# Machine-learning estimates for materials that may not exist (not first-principles results)

When KZrS2I3F22 (P212121) is calculated with ML-r²SCAN+rVV10, the effective mass of electrons is 15.6 m₀.
We ran ML-r2SCAN on GdZr5PaGe2O18 (No. 12) and found that its effective mass of electrons is 22.6 m₀.
We ran ML-r2SCAN on Ca2Ga(SO4)2ClF2·4H2O (No. 87) and found that its effective mass of electrons is 0.56 m₀.
We ran ML-r²SCAN+rVV10 on LaBiSe3 (No. 11) and found that its effective mass of electrons is 0.51 m₀.
When MgZnSe2 (No. 33) is calculated with ML-r²SCAN+rVV10, the effective mass of electrons is 0.184 m₀.
When C24H20BLi (No. 121) is calculated with ML-r²SCAN+rVV10, the effective mass of electrons is 3.5 m₀.
We ran ML-r²SCAN+U on SrGa2Fe3Si2Ir2O18 (No. 2) and found that its effective mass of electrons is 6.4 m₀.
When C6H10BiN3O11P2 (No. 15) is calculated with ML-r²SCAN+rVV10, the effective mass of electrons is 8.9 m₀.